# Surrogate-model predictions for real and hypothetical materials

Formula  Space group  Case  Theory  Remark  Result
Be4TlP3  R-3m  (0001) surface  ML-r²SCAN+rVV10  -  ionization energy 3.45 eV
cubic barium yttrium oxide  Fd3̄m  vanadium-on-Y substitution  ML-r²SCAN with HSE06 band edges  further charges may be stable  acceptor level (0/1-) above E_v 4.10 eV
In₀.₂₅Ga₀.₇₅As₀.₇₅Sb₀.₂₅/InP₀.₆₈₇₅As₀.₃₁₂₅, (001) orientation, at the in-plane lattice constant of InP  -  -  ML-HSE06 with spin–orbit coupling  this method failed a lab check  conduction band discontinuity ΔE_c (positive if higher in InAs₀.₃₁₂₅P₀.₆₈₇₅) -0.01 eV
a-Si–As–Te–Se (8 at.% Si, 31 at.% As, 47 at.% Te and 14 at.% Se)  -  -  ML-HSE06  a learned potential made the glass  estimated bandgap without tail states 1.58 eV
monolayer MoS₂ in contact with Cd (101̄0)  -  -  ML-r²SCAN+rVV10 with HSE06 band edges  this method failed a lab check  n-type Schottky barrier 0.35 eV
a-Si-Al-Ta-O-N (cation ratio Si:Al:Ta = 60:36:4, N/(N+O) = 0.35)  -  -  ML-HSE06  a learned potential made the glass  estimated band gap (tail states included) 4.25 eV
a-Ga–Sb–Se (13 at.% Ga, 58 at.% Sb and 29 at.% Se)  -  -  ML-r2SCAN  a learned potential made the glass  static dielectric constant 34.1
triclinic Li₅Al₃Bi₂B₁₀S₂₅  P1̄  -  ML-r2SCAN  -  conduction-band effective mass 1.79 mₑ
hexagonal Ca₂BeGe₃  P6/mmm  (101̄2)-oriented surface  ML-r2SCAN  -  work function 3.74 eV
tetragonal AsPdInO₆  P4/mbm  -  ML-HSE06  -  estimated electronic band gap 2.01 eV
orthorhombic Mg₁₄ZnMnSe₁₆  Pmmm  -  ML-r²SCAN+U  -  shear elastic modulus 45.9 GPa
K30Ti6Ir4S30O5  R-3m  -  ML-r²SCAN+rVV10  -  formation energy from the elements -1.51 eV atom⁻¹
monoclinic In₂SiVO₆  P2₁/c  -  ML-r²SCAN+U  -  effective mass of holes 8.7 mₑ
orthorhombic ordered Ga₀.₂₅Al₀.₇₅N  Pmn2₁  Si-on-Al substitution (Si_{Al})  ML-HSE06  further charges may be stable  donor level (1+/0) above E_v 4.99 eV
F-43m BN(110) on F-43m BSb(110)  -  -  ML-r²SCAN+rVV10 with HSE06 band edges  -  valence band discontinuity ΔE_v (positive if higher in BN) -2.91 eV
monoclinic Na₂Mo₂O₅(SeO₃)₂  C2/c  -  ML-r2SCAN  -  effective mass of holes 4.4 mₑ